Rough figures, taken from calculations and perturbed at random.

Based on approximate DFT-r2SCAN, the barrier to migration in the [0 0 1] direction for migration of the Ga interstitial in zircon-type ZrSiO$_4$ (I4$_1$/amd, #141, singly positive) is estimated at about 0.44 eV.
Note that the approximate r2SCAN+rVV10 with HSE06 band edges electron barrier from SiO$_2$ into LaP for cubic lanthanum phosphide (100) on a silica(001) (I-42d) substrate is about -3.8 eV.
The approximate DFT-r2SCAN data give the migration energy barrier E$_m$ parallel to the (1 0 0) plane for migration of the S interstitial in monoclinic hafnium(IV) oxide (P2$_1$/c, #14, doubly positive) as 2.7 eV.
For Be on B's site next to a vacancy of N in BN (F-43m) (remark: v_N can rearrange into a lower defect), the E$_b$ for neutral pair from neutral constituents (> 0 is attractive) expected from approximate DFT-HSE06 is about 6.76 eV.
In this work, the acceptor ionization energy (-/0) for the V$_{\mathrm{Hf}}$–Si$_{\mathrm{Hf}}$ pair in ordered Hf$_{0.5}$Zr$_{0.5}$O$_2$ (Pc, #7, alloy in an ordered configuration) (remark: the host may rearrange around Si_Hf–v_Hf(0); the host may rearrange around Si_Hf–v_Hf(-1)) at the approximate DFT-HSE06 level is about 1.64 eV.
As for Mg_Ge or Mg_Si at the Ge/Si$_{0.25}$Ge$_{0.75}$(001) heterointerface (0.79×10¹⁴ cm⁻²) (remark: the alloy is an ordered stand-in), the E(impurity at interface) − E(impurity in bulk Ge) with approximate DFT-r2SCAN comes out at 0.01 eV.
With exchange and correlation described by approximate DFT-r2SCAN, the E$_b$ for Ga$_{\mathrm{Zr}}$ (q = -1) + V$_{\mathrm{O}}$ (q = +2) -> (Ga$_{\mathrm{Zr}}$-V$_{\mathrm{O}}$) (q = +1) (> 0 is attractive) for Ga on Zr's site next to a vacancy of O in monoclinic ZrO2 (P21/c) is about 1.3 eV.
As for ML platinum diselenide/cobalt(0001) (remark: this method failed a lab check: a barrier's change between two contacts, against spectra), the Φ$_{Bp}$ with approximate r2SCAN+rVV10 with HSE06 band edges comes out at 0.58 eV.
With the approximate DFT-r2SCAN functional, the grain boundary segregation energy per defect for the Cu Σ5(210) GB with interstitial S (site 3) and C substituting for Cu at the small-volume site in the 2× supercell works out to -0.7 eV.
Evaluating the E$_m$ (3D) for migration of the O interstitial in zinc-blende aluminium arsenide (F-43m, #216, net charge 0) (remark: The program warned of excitonic_instability at the lowest form or on the highest hop, so an electronic state may not be the lowest) with approximate DFT-HSE06 gives about 2.2 eV.
Estimated E$_b$ for Zn$_{\mathrm{Al}}$ (q = -1) + H$_{\mathrm{i}}$ (q = -1) -> (Zn$_{\mathrm{Al}}$-H$_{\mathrm{i}}$) (q = -2) (> 0 is attractive) for the H$_{\mathrm{i}}$–Zn$_{\mathrm{Al}}$ pair in wurtzite aluminium nitride (P6$_3$mc, #186) (approximate DFT-HSE06): about -0.44 eV.
